# Approximate values from a learned model (not first-principles results)

Task: estimate the ML-RPBE result for the (001) surface of Hf4Fe12N3 (P4/mmm).
Answer: O adsorption energy (RPBE) -0.75 eV